Neural-network predictions for real and hypothetical materials.

ζ-Fe2N-type W2C(010)/hexagonal Ti2GaC(0001) junction
functional: ML-r²SCAN+rVV10
remark: this method failed a lab check
work of separation: 5.4 J/m²

P4/mmm TiAl(001) on 4H SiC(10-10)
functional: ML-r²SCAN+rVV10
remark: this method failed a lab check
work of separation: 4.6 J/m²

orthorhombic Ni2Si(001)/rhombohedral Ba2NF(10-14) junction
functional: ML-r²SCAN+rVV10
remark: this method failed a lab check
work of separation: 2.0 J/m²

cubic RhSi(111)/cubic BaF2(110) junction
functional: ML-r²SCAN+rVV10
remark: this method failed a lab check
work of separation: 0.8 J/m²

tetragonal Ba2ZrO4(001)/TiSi2(010) (Cmcm) junction
functional: ML-r²SCAN+rVV10
remark: this method failed a lab check
work of separation: 1.3 J/m²

tetragonal FePt(001)/tetragonal BaNb4O6(001) junction
functional: ML-r²SCAN+rVV10
remark: this method failed a lab check
work of separation: 2.1 J/m²

P-4m2 AlInAs2(100) [zincblende (110)] on P42/mnm CoF2(110)
functional: ML-r²SCAN+rVV10
remark: this method failed a lab check
work of separation: 1.1 J/m²

P-6m2 MoP(0001) on Pa-3 RuTe2(100)
functional: ML-r²SCAN+rVV10
remark: this method failed a lab check
work of separation: 2.8 J/m²

orthorhombic AlInN2(100) [wurtzite (11-20)]/hexagonal ZrB2(10-11) junction
functional: ML-r²SCAN+rVV10
remark: this method failed a lab check
work of separation: 2.9 J/m²

Fm-3m NbN(100) on C2/c Y2MoO6(100), fit 2
functional: ML-r²SCAN+rVV10
remark: this method failed a lab check
work of separation: 1.4 J/m²

TaN(10-11) (P-6m2)/tetragonal AgLaOS(001) junction
functional: ML-r²SCAN+rVV10
remark: this method failed a lab check
work of separation: 2.8 J/m²

Pnma Co2Si(100) on F-43m GaP(110)
functional: ML-r²SCAN+rVV10
remark: this method failed a lab check
work of separation: 3.3 J/m²